Estimated by a model fitted to DFT

estimated HSE06 run on hexagonal La2O3 (space group P-3m1), C on O's site next to Zn on La's site finished: pairing energy (energy released on pairing) for C_O²⁺ + Zn_La⁻ ⇌ (C_O-Zn_La)⁺ = 2.07 eV
surrogate HSE06 run on zinc-blende SiGe, complex of a hydrogen interstitial defect and a vanadium-for-germanium substitution, ordered alloy finished: pairing energy (energy released on pairing) for EF at midgap = 0.99 eV